Mg3Fe3N5O7 [No. 19], at 300 K
functional: ML-DFT-r2SCAN
lattice thermal conductivity κ_pure of isotopically pure material: 3.6 W/(m·K)

RbNb3O6(SeO3)2 [No. 57]
functional: ML-DFT-r2SCAN
effective mass of a hole (m*h): 5.8 mₑ